Surrogate-model predictions

We ran ML-predicted r2SCAN+rVV10 on Imm2 Cu2SnTe3(101) on I4/mmm NbPd3(101) and found that its W_sep is 2.95 J/m².
We ran ML-predicted r2SCAN+rVV10 on cobalt disilicide (111) with a cerium(001) overlayer (remark: this method has passed no lab check, and failed one on pairs that react) and found that its W_sep is 3.7 J/m².
We ran ML-predicted r2SCAN+rVV10 on a film of beryllium fluoride (01-11) on InGaP₂(100) [zincblende (110)] and found that its W_sep is 0.51 J/m².
We ran ML-predicted r2SCAN+rVV10 on a film of CoGa₃(001) on SrGa₄(112) and found that its W_sep is 2.15 J/m².
When a film of copper indium diselenide (103) on Ba₃As₂O₈(01-15) is calculated with ML-predicted r2SCAN+rVV10, the W_sep is 0.98 J/m².
We ran ML-predicted r2SCAN+rVV10 on Fm-3m Pt(100) on P63/mmc Mg(0001) and found that its W_sep is 4.51 J/m².
When lanthanum oxyorthosilicate (−101) with a cerium(111) overlayer is calculated with ML-predicted r2SCAN+rVV10 (remark: this method failed a lab check: a work of adhesion's change between two substrates), the W_sep is 1.22 J/m².
When Im-3m Na(110) on P-3m1 Ge2As2Te5(0001) is calculated with ML-predicted r2SCAN+rVV10 (remark: this method failed a lab check: work of separation), the W_sep is 1.25 J/m².